Estimated by a model fitted to DFT

{"compound": "AlAs", "space_group": "F-43m", "system": "S migration by the interstitial mechanism, zinc-blende, charge 0", "method": "surrogate r2SCAN", "long-range migration barrier [eV]": 1.08}
{"compound": "α-Ge", "system": "nearest-neighbour configuration of a single C interstitial and a single N atom replacing Ge", "method": "estimated HSE06", "remark": "shallow levels aren't counted", "0/-1 level below the conduction band minimum [eV]": 0.23}
{"compound": "3C-SiC", "space_group": "F-43m", "system": "nearest-neighbor pair of a Cl_i interstitial and Zn on the C site", "method": "ML-estimated HSE06", "remark": "shallow levels aren't counted", "location of ε(+2/+1) above the valence band edge [eV]": 0.2}
{"compound": "monoclinic ZrO2", "system": "complex of the Se_O substitutional defect and the N_O substitutional defect at nearest-neighbour separation", "method": "ML-predicted HSE06", "binding energy of the complex formed via N_O(+4) + Se_O(+2) → N_O–Se_O(+6) [eV]": 0.06}
{"compound": "zinc-blende ZnTe", "system": "Si at a Zn site next to interstitial Cu", "method": "ML-HSE06", "binding energy of the complex formed via Si_Zn(0) + Cu_i(-1) → Si_Zn–Cu_i(-1) [eV]": 0.89}
{"compound": "monoclinic HfO2", "system": "Ta on Hf's site next to interstitial Na", "method": "surrogate HSE06", "charge-conserving binding energy for Ta_Hf(-1) + Na_i(0) → Ta_Hf–Na_i(-1) [eV]": 0.45}
{"compound": "α-quartz SiO2", "system": "scandium substituting for silicon next to an extra, interstitial sodium atom", "method": "ML-HSE06", "remark": "shallow levels aren't counted", "depth of the +1/0 level below the CBM [eV]": 7.11}
{"compound": "Sc2O3", "space_group": "Ia-3", "system": "Li on Sc moving with a neighbouring V_Sc [-5], bixbyite", "method": "surrogate HSE06", "energy barrier for diffusion (excluding formation) [eV]": 1.83}
{"compound": "zinc-blende InP", "space_group": "F-43m", "system": "complex of the Sb_In substitutional defect and the Mg-on-In substitution at nearest-neighbour separation", "method": "ML-HSE06", "binding energy (Fermi level at mid-gap) [eV]": 0.58}
{"compound": "β-Ga2O3", "system": "complex of Mo at a Ga site and an extra, interstitial O atom", "method": "ML-predicted HSE06", "association energy for Mo_Ga(+2) + O_i(+1) → Mo_Ga–O_i(+3) [eV]": -0.04}
{"compound": "zinc-blende SiGe", "space_group": "F-43m", "system": "vacant Ge site paired with C on the Ge sublattice at nearest-neighbour distance, an ordered alloy", "method": "ML-predicted HSE06", "remark": "shallow levels aren't counted", "position of the -1/-2 level above the VBM [eV]": 0.75}
{"compound": "wurtzite AlN", "system": "Ti at a site normally held by Al immediately neighbouring one Re atom in place of a host Al atom", "method": "surrogate HSE06", "binding energy associated with Re_Al(0) + Ti_Al(+1) → Re_Al–Ti_Al(+1) [eV]": 0.38}
{"compound": "crystalline InGaZnO4, with Ga and Zn ordered in rows", "system": "yttrium substituting for gallium paired with interstitial nitrogen", "method": "surrogate HSE06", "remark": "shallow levels aren't counted", "ε(0/-1) referenced to the valence band edge [eV]": 2.17}
{"compound": "β-Si3N4", "system": "tin substituting for silicon paired with a titanium atom occupying a silicon site", "method": "surrogate HSE06", "remark": "shallow levels aren't counted", "position of the -2/-3 level above the VBM [eV]": 4.63}
{"compound": "rutile GeO2", "space_group": "P42/mnm", "system": "first-neighbour pair formed by the Ag-on-Ge substitution and an empty O lattice site", "method": "estimated HSE06", "binding energy when E_F lies at the conduction band's bottom [eV]": 1.53}
{"compound": "tungstenite (WS2)", "space_group": "P63/mmc", "system": "Cu atom at an interstitial site beside Re in place of one W atom", "method": "ML-predicted HSE06", "remark": "shallow levels aren't counted", "transition level below conduction band (+1/0) [eV]": 0.78}